Compound, Symmetry, Case, Theory, Remark, Result
amorphous As63Te37, -, -, ML-DFT-HSE06, a learned potential made the glass, predicted bandgap energy with band tails omitted 1.4 eV
a-As41Te59, -, -, ML-r²SCAN+rVV10, a learned potential made the glass, Young modulus 19 GPa
amorphous Si86La10Y4 oxide, -, -, an ML model of a learned potential, -, density ρ 2.7 g/cm^3
In3SiS2, Immm, -, ML-DFT-r2SCAN, without LO-TO splitting, highest phonon wavenumber at q = 0 (without LO–TO splitting) 305 cm^-1
In0.25Al0.1875Ga0.5625As/In0.25Al0.75Sb on GaSb(001), -, -, ML-HSE06 with spin–orbit coupling, this method failed a lab check, barrier height for holes going from In0.25Al0.1875Ga0.5625As to In0.25Al0.75Sb -0.2 eV
ML Bi2Te3 on a TiN(100) electrode, -, -, ML-r²SCAN+rVV10, -, work of separation without relaxation 0.6 J m⁻²
MnZnInF6, "C2/m, No. 12", at a temperature of 300 K, ML-r²SCAN+U+rVV10, -, monoisotopic lattice thermal conductivity 1.2 W/mK
B25Co53Zr22 amorphous alloy, -, -, ML-DFT-r2SCAN, a learned potential made the glass, density ρ 7.6 g/cm^3
PS2, "C2, No. 5", -, ML-DFT-r2SCAN, -, mean κ_lat at 300 K with no phonon–isotope scattering (r2SCAN phonon BTE) 1.5 W/mK
In0.5Al0.25Ga0.25As/In0.625Al0.375As0.8125Sb0.1875 interface (substrate: GaSb(001)), -, -, ML-HSE06 with spin–orbit coupling, this method failed a lab check, barrier height for electrons going from In0.5Al0.25Ga0.25As to In0.625Al0.375As0.8125Sb0.1875 0.2 eV
RaZn2PbS4, "P3121, No. 152", -, ML-DFT-r2SCAN, without LO-TO splitting, highest phonon wavenumber at q = 0 (without LO–TO splitting) 322 cm^-1
crystalline LuZn on amorphous Al2O3 with 7 O/nm² between them, -, -, ML-DFT-r2SCAN, a learned potential made the glass, ideal work of separation with unrelaxed surfaces 3.4 J m⁻²
Mg4Mo2O13, "C2/m, No. 12", "neutral O vacancy (V_O), O-rich", ML-r²SCAN+U, -, formation energy E_f 0.3 eV
SrSnO3/NaTa0.5Sb0.5O3 on SrTiO3(001), -, -, an ML model of a dielectric-dependent hybrid with spin–orbit coupling, this method failed a lab check, barrier height for holes going from SrSnO3 to NaTa0.5Sb0.5O3 0.0 eV
Sr2Ge3O8, C2/m, (20-1) surface, ML-RPBE, -, RPBE adsorption energy of H 0.9 eV
In3Pt/a-ZrO2, -, -, ML-DFT-r2SCAN, a learned potential made the glass, ideal work of separation with unrelaxed surfaces 0.5 J m⁻²
Cr(110) on RuO2(101), -, -, ML-r²SCAN+rVV10, this method failed a lab check, work of separation (WoS) 4.2 J m⁻²
Hf3Sc20Pt8W, "P-4m2, No. 115", -, ML-DFT-r2SCAN, -, enthalpy of formation -0.7 eV atom⁻¹
Cd2Cr3IrS8, "P4332, No. 212", temperature: 300, ML-r²SCAN+rVV10, -, mean κ_lat at 300 K with no phonon–isotope scattering (r2SCAN phonon BTE) 12 W/mK
RbBa4Li3Y4Te12, "Cc, No. 9", -, ML-r²SCAN+rVV10, without LO-TO splitting, highest phonon wavenumber at q = 0 (without LO–TO splitting) 297 cm^-1
ZnxCd1−xS (x = 0.9375)/InxAl1−xAs (x = 0.5) interface (substrate: GaAs0.1875P0.8125(110)), -, -, ML-HSE06 with spin–orbit coupling, this method failed a lab check, barrier height for electrons going from Zn0.9375Cd0.0625S to In0.5Al0.5As -0.4 eV
BiAlxSc1−xO3 (x = 0.75)/PbHfxTi1−xO3 (x = 0.25) interface (substrate: AgTaO3(001)), -, -, an ML model of a dielectric-dependent hybrid with spin–orbit coupling, this method failed a lab check, barrier height for electrons going from BiAl0.75Sc0.25O3 to PbHf0.25Ti0.75O3 -0.2 eV
(331)-oriented elemental magnesium surface, "Fm-3m, No. 225", -, ML-DFT-r2SCAN, -, surface formation energy 0.8 J m⁻²
a-Zr0.62Y0.38OxNy (N/(N+O) = 0.2), -, -, ML-r²SCAN+rVV10, a learned potential made the glass, Young modulus 130 GPa